Values estimated by a neural network for known or invented materials

CsRb4K3F8 (space group R-3m), at 300 K by ML-r²SCAN -> isotopically pure lattice thermal conductivity 1.3 W/(m K)
MgWMoO₇ (space group No. 4), temperature: 300 by ML-r²SCAN -> mean lattice thermal conductivity with one isotope of each element at 300 K by the Boltzmann equation in r2SCAN 1.7 W/(m K)
LiSi₃SbTe₅ (space group No. 160) by ML-r2SCAN+rVV10 -> mean lattice thermal conductivity with one isotope of each element at 300 K by the Boltzmann equation in r2SCAN 1.1 W/(m K)
KZnGa₂P₃ (space group No. 40) by ML-r2SCAN+rVV10 -> mean lattice thermal conductivity with one isotope of each element at 300 K by the Boltzmann equation in r2SCAN 2.9 W/(m K)
Be2Al3BO8 (space group P21/m), at 300 K by ML-r²SCAN -> isotopically pure lattice thermal conductivity 35 W/(m K)
Lu₃YC₃ (space group No. 161), T = 300 K by ML-r²SCAN -> isotopically pure lattice thermal conductivity 4 W/(m K)
Sr3Rh(CN)3 (space group P63/m) by ML-r²SCAN -> mean lattice thermal conductivity with one isotope of each element at 300 K by the Boltzmann equation in r2SCAN 1.6 W/(m K)
Ca₅MgMn₂Ge₂P₈ (space group No. 147), temperature: 300 by ML-r2SCAN+rVV10 -> mean lattice thermal conductivity with one isotope of each element at 300 K by the Boltzmann equation in r2SCAN 3.0 W/(m K)
Ac2CoMoO6 (space group P21/c), at 300 K by ML-r2SCAN+U -> isotopically pure lattice thermal conductivity 3 W/(m K)
K₂Ni₂Mo₃O₁₂ (space group No. 115), T = 300 K by ML-r2SCAN+U -> isotopically pure lattice thermal conductivity 1.1 W/(m K)
Zn₄PS₂Br (space group No. 121) by ML-r2SCAN+rVV10 -> mean lattice thermal conductivity with one isotope of each element at 300 K by the Boltzmann equation in r2SCAN 4 W/(m K)
Ga₃O₃(VO₄) (space group No. 160), T = 300 K by ML-r²SCAN -> isotopically pure lattice thermal conductivity 4 W/(m K)